Estimated by a model fitted to DFT

compound & symmetry & case & method & remark & result \\
\hline
sinoite (Si2N2O) & - & Ag_Si-Be_Si pair & ML-predicted HSE06 & - & binding energy evaluated at mid-gap -1.32 eV \\
Y2O3 & Ia-3 & vacancy-mediated Nb diffusion, bixbyite, on Y's site, paired with a vacancy of Y, charge -3 & ML-estimated HSE06 & - & long-range migration barrier 2.94 eV \\
wurtzite GaN & - & Ta_Ga with a neighbouring V_Ga, q = -3 & ML-estimated HSE06 & - & long-range migration barrier 2.5 eV \\
HfZrO4 & Pc & Zn_Hf-Zn_Zr complex, an ordered alloy & surrogate HSE06 & shallow levels aren't counted & thermodynamic -1/-2 level above the valence band 1.27 eV \\
wurtzite ZnO & - & C atom occupying an O site next to substitutional P on the O sublattice & estimated HSE06 & - & energy released by the reaction C_O(0) + P_O(0) → C_O–P_O(0) 1.37 eV \\
alpha-quartz SiO2 & P3221 & C on Si's site next to Zn on Si's site & estimated HSE06 & - & binding energy (positive if they attract) (C_Si(0) + Zn_Si(-1) → C_Si–Zn_Si(-1)) 1.12 eV \\
HfO2 & Pca21 & Al_Hf-O_i pair & estimated HSE06 & - & binding energy (positive if they attract) (Al_Hf(-1) + O_i(+2) → Al_Hf–O_i(+1)) 1.55 eV \\
3C-SiC & - & Al on Si's site next to Au on Si's site & ML-estimated HSE06 & - & energy lowering upon pairing, Al_Si(-1) + Au_Si(-2) → Al_Si–Au_Si(-3) -0.74 eV \\